Values estimated by a neural network.

| crystal | symmetry | method | static relative permittivity |
|---|---|---|---|
| Sr3GeSe4 | Pmm2 | ML-r2SCAN and r2SCAN+rVV10 | 27.9 |
| monoclinic Mn6ZnSi3O14 | Cm, #8 | ML-r2SCAN+U and HSE06 | 10.4 |
| rhombohedral bismuth cobalt tin oxide Bi2CoSnO6 | R3, #146 | ML-r2SCAN+U and HSE06 | 33.8 |
| cubic Nd2Ge2O7 | Fd-3m, #227 | ML-r2SCAN+U and HSE06 | 17.9 |
| BeGaSiP3 | P1 | ML-r2SCAN and r2SCAN+rVV10 | 10.6 |
| cubic zinc cadmium selenide Zn3CdSe4 | P-43m, #215 | ML-DFT-r2SCAN | 9.8 |
| LuPO3 | R3m | ML-DFT-r2SCAN | 7.0 |
| hexagonal SiAlN2 | P-6m2, #187 | ML-r2SCAN and r2SCAN+rVV10 | 8.0 |
| monoclinic Ba2FeSbO6 | P2_1/c, #14 | ML-r2SCAN+U and HSE06 | 24.3 |
| rhombohedral CdAlSbTe | R3m, #160 | ML-HSEsol | 10.8 |
| K2Li8Ge3Te3S8 | P-1 | ML-DFT-r2SCAN | 9.5 |
| cubic Ca3Ge3Mo2O12 | Ia-3d, #230 | ML-r2SCAN+U and HSE06 | 9.7 |
| monoclinic nickel manganese gallium oxide NiMnGa2O6 | P2_1/c, #14 | ML-r2SCAN+U and PBEsol+U | 18.3 |
| monoclinic Hf14Be3S7N16 | Pc, #7 | ML-DFT-r2SCAN | 23.3 |
| orthorhombic lanthanum gallium nitride LaGaN2 | P2_12_12_1, #19 | ML-DFT-r2SCAN | 25.2 |
| triclinic Cu2InSiTeSe3 | P1, #1 | ML-r2SCANh | 11.0 |
| monoclinic lithium niobium oxide Li11Nb4O16 | Cm, #8 | ML-DFT-r2SCAN | 22.3 |
| orthorhombic calcium indium aluminum sulfide CaInAlS4 | Cmcm, #63 | ML-DFT-r2SCAN | 9.4 |
| tetragonal lithium lanthanum indium selenide Li2LaInSe4 | I-42m, #121 | ML-r2SCAN and r2SCAN+rVV10 | 15.6 |
| orthorhombic barium silver sulfide BaAg2S2 | Pnma, #62 | ML-DFT-r2SCAN | 16.7 |
| monoclinic PtGeSe4 | P2/m, #10 | ML-r2SCAN+rVV10 | 19.1 |
| monoclinic sodium vanadium copper oxide Na4V4CuO10 | C2/m, #12 | ML-r2SCAN and HSE06 | 16.5 |
| monoclinic ErO(OH) | - | ML-DFT-r2SCAN | 14.1 |
| monoclinic GeGa2As4O11 | C2, #5 | ML-DFT-HSE06 | 7.1 |
| monoclinic LaAu2(SeO4)4 | C2/m, #12 | ML-r2SCAN and HSE06 | 7.5 |
| orthorhombic niobium molybdenum oxide Nb2Mo2O11 | P2_12_12, #18 | ML-DFT-r2SCAN | 38.1 |
| trigonal zirconium molybdenum selenide Zr3Mo4Se14 | P312, #149 | ML-r2SCAN and r2SCAN+rVV10 | 16.1 |
| monoclinic Ba2Sr2BiAsO | C2, #5 | ML-r2SCAN and r2SCAN+rVV10 | 21.2 |
| hexagonal copper gallium aluminum oxide Cu3Ga2AlO6 | P6_3/mcm, #193 | ML-r2SCAN+U and PBEsol+U | 9.9 |
| triclinic La4Nd4Cu4ZrTiO20 | P-1, #2 | ML-r2SCAN+U, with HSE06's ε∞ | 28.0 |
| triclinic potassium sodium phosphide KNaP6 | P1, #1 | ML-DFT-r2SCAN | 9.7 |
| triclinic Sr2AgGe3(PO4)6 | P1, #1 | ML-r2SCAN0 | 8.8 |